Surrogate-model predictions

## monoclinic ZrO2, first-neighbour pair formed by Nb substituting for Zr and Zn at a site normally held by Zr
surrogate HSE06 results
remark: shallow levels aren't counted
transition level below conduction band (+2/+1): 4.83 eV

## monoclinic HfO2, substitutional Ca on the Hf site and interstitial K side by side
estimated HSE06 results
remark: shallow levels aren't counted
+1/-1 thermodynamic level below the CBM: 4.68 eV